Machine-learning estimates, not calculations

## dysprosium(0001) [P6_3/mmc]/zirconium dodecaboride (100) [Fm-3m] interface
estimated r2SCAN+rVV10 results
work of separation per unit area: 4.25 J/m2

## zirconium(0001) [P6_3/mmc]/tungsten carbide (10-10) [P-6m2] interface
estimated r2SCAN+rVV10 results
work of separation per unit area: 5.48 J/m2

## P6322 Ni3N(0001) on I4/mmm TiAl3(001)
estimated r2SCAN+rVV10 results
work of separation per unit area: 4.53 J/m2

## FeNi3(110) [Pm-3m]/cadmium selenide (11-20) [P6_3mc] interface
estimated r2SCAN+rVV10 results
remark: this method failed a lab check: work of separation
work of separation per unit area: 1.75 J/m2